Approximate values from a learned model (not simulated directly).

NaSr₂Se₃(105) surface in Immm | ML-r²SCAN | WF 4.7 eV
Ca₂Pd(001) surface in Pnma | ML-BEEF-vdW, on RPBE's structures | BEEF-vdW hydrogen adsorption energy E_ads -0.5 eV
Sr₄Co₁₂P₅C₅ in P-6m2 | ML-r²SCAN | formation enthalpy -0.3 eV/atom
Mg5ZrCu4Re3W in P1 | ML-r²SCAN | formation enthalpy 0.0 eV/atom
TaNbGaFe₃As in P3m1, gallium–iron anti-site defect pair, charge: 0 | ML-r²SCAN | formation energy of a close antisite pair 1.4 eV
Cu₃La on a-Al₂O₃ | ML-r²SCAN (remark: a learned potential made the glass; this method failed a lab check) | eWF 3.4 eV
β-Ga₂O₃(001) with a TiB₂ overlayer | ML-r²SCAN | interfacial energy γ 0.7 J/m2
amorphous Hf–Ga–In–Al–O (23.3 at.% Hf, 4.9 at.% Ga, 4.6 at.% In, 2.5 at.% Al and 64.7 at.% O) | ML-r2SCAN+rVV10 (remark: a learned potential made the glass) | E_form -3.3 eV/atom
Pt₃Sn(111) contact to single-layer SnS | ML-r2SCAN+rVV10 with HSE06 band edges (remark: this method failed a lab check) | n-type SBH 1.1 eV
Fe₂BeSi in Fm-3m, silicon–iron anti-site defect pair, charge: 0 | ML-r²SCAN | formation energy of a close antisite pair 1.4 eV
Gd2N in I41/amd, (105) surface | ML-r2SCAN+rVV10 | surface energy σ 1.3 J/m2
amorphous GaSiAsSb (atomic ratio Ga:Si:As:Sb = 27:17:41:15) | ML-HSE06 (remark: a learned potential made the glass) | predicted bandgap without tail states 1.8 eV
Li₃SbSe₄(100) surface in Pna2₁ | ML-r2SCAN+rVV10 | IP 5.9 eV
C₂Br₁₄CuF₈N₂O₄V₂ in P-1 | ML-r2SCAN+U+rVV10 | hole mass 8 m0
Zn₄NiTe₂S₃ in I-42d | ML-HSE06 with spin-orbit coupling where it matters, averaged at 300 K, over all directions | direction-averaged hole mass from HSE06 0.7 m0
PaUTi in P63/mmc | ML-r²SCAN | formation enthalpy 0.0 eV/atom
Sr₃Bi₄S₃O₁₈(001) surface in I4₁/amd | ML-r²SCAN | IP 6.1 eV
amorphous Si–B–Hf–O (28.9 at.% Si, 3.7 at.% B, 1.4 at.% Hf and 66 at.% O) | ML-r²SCAN (remark: a learned potential made the glass) | low-frequency dielectric constant 4.0
In₃GaO₆ in Ia-3, Ge-for-Ga substitution (Ge_Ga) | ML-HSE06 (remark: further charges may be stable) | (0/+1) level relative to the valence band maximum 2.7 eV
WSi(101) surface in Cmcm | ML-r²SCAN | surface energy σ 2.1 J/m2
Zn(0001)/CaF₂(111) interface | ML-r2SCAN+rVV10 with HSE06 band edges | n-type SBH 3.7 eV
Y6MgIn5 in Cmmm | ML-r²SCAN | ħω_p 2.7 eV
NaFe4SbAs3 in P4/nmm | ML-r2SCAN, quasi-harmonic to first order | r2SCAN-calculated average linear thermal expansivity at T = 300 K 18 ×10⁻⁶ K⁻¹
pyrochlore Dy₂Sn₂O₇ | ML-r²SCAN | average lattice thermal conductivity κL at 300 K without isotope scattering (Boltzmann transport equation, r2SCAN) 3 W/(m K)